Estimates, from a fitted model

Columns: ML-estimated volume per atom [Å³]; ML-estimated Debye temperature [kelvins]; ML-estimated bulk modulus [gigapascals]; ML-estimated melting temperature [kelvins]; ML-estimated coefficient of linear thermal expansion [10⁻⁶/K]
Na₂ZrGe₂H₂O₈ (space group P1̄, triclinic) is 12.54, 400, 55, 1200, 12
SrYFe₂O₅ (strontium yttrium iron oxide) is 12.40, 450, 134, 1800, 12
HgH₈C₄N₈Cl₂ is 12.15, 200, 12.6, 390, 27
AgH₄C₂SeN₂ is 12.71, 200, 14.4, 500, 27
K₄Zn₄Br₁₀O is 30.2, 150, 16.1, 700, 32
CaPr₂ZnO₅ (calcium praseodymium zinc oxide) is 13.71, 410, 127, 1900, 13
Y₂Pd₁₂P₇ (yttrium palladium phosphide) is 15.23, 270, 152, 1400, 14
SrTiTeS₆ is 23.5, 250, 35.7, 1000, 16
NbPt is 15.90, 360, 245, 2400, 7.8
intermetallic YbCdBi₂ is 28.6, 140, 49.3, 950, 18
Ba₃La₃H₁₂S₃N₇ is 14.84, 280, 36.4, 1000, 15
Eu₁₀Si₁₀S is 25.1, 280, 58, 1600, 15
Cd₁₂Si₁₇(B₄O₂₉)₂ (space group P4̄, tetragonal) is 10.88, 530, 124, 1600, 7.0
ZrAu3Al7 is 16.94, 330, 122, 1400, 13
intermetallic KCrLa₃ (space group P6₃cm, hexagonal) is 38.6, 130, 18.7, 840, 19
SrHfFeP₃S₁₂ is 23.4, 250, 31.1, 1100, 12
SrMgAuN (strontium magnesium gold nitride) is 18.77, 270, 73, 1300, 17
Y₅Mg₅Ga₁₂Fe₄Si₆ is 17.42, 380, 91, 1200, 14
CuPSeO₃F₇ is 13.87, 230, 17.1, 460, 21
intermetallic Li₂AlIr is 13.39, 340, 104, 1400, 15
GaCa₂NbO₆ (gallium calcium niobium oxide) is 11.49, 550, 165, 2100, 10
NiO₅ (nickel oxide) is 12.32, 360, 27.9, 500, 20
RbGaBr4 is 35.6, 120, 10.9, 580, 33
LaLiH₄GeP₂O₇ is 11.84, 390, 47.1, 900, 16
Tb₅Pb₃Cl (terbium lead chloride) is 27.1, 190, 63, 1800, 14
C6H4Br5W2Te4 is 21.8, 150, 14.3, 620, 23
PtS₃ (platinum sulfide) is 19.19, 250, 42.3, 1000, 14
NdTlS₂ (neodymium thallium sulfide) is 27.3, 200, 44.1, 1500, 15
LaHSeO₅ is 13.11, 350, 71, 1100, 14
Tl₂ZrCl₆ (thallium zirconium chloride) is 27.9, 150, 19.1, 880, 29
Li₃VCO₈ is 11.17, 430, 39.0, 740, 25
LiH4PI6N4F9 is 18.84, 150, 12.4, 400, 34